Machine-learning estimates, not calculations

orthorhombic WTe2(001) on hexagonal LaGa2(10-12) was studied in ML-r2SCAN+rVV10, where its work of separation equals 1 J/m².
Within ML-r2SCAN+rVV10, Pm-3m RbAu(100) on Pmc21 InGaN2(010) [wurtzite (10-10)] is found to have a work of separation of 1 J/m².
Within ML-r2SCAN+rVV10, Im-3m Na(110) on Fm-3m Ir2P(111) is found to have a work of separation of 1.8 J/m².
Pm-3m LaB6(111) on Fm-3m LaS(100) was studied in ML-r2SCAN+rVV10, where its work of separation equals 1.1 J/m².